Calculated results with some random noise added

We ran approximate r2SCAN on interstitial Be carrying total charge +2 in HfO2 [Pca21] (polar orthorhombic) and found that its migration barrier (along [0 0 1]) is 0.3 eV.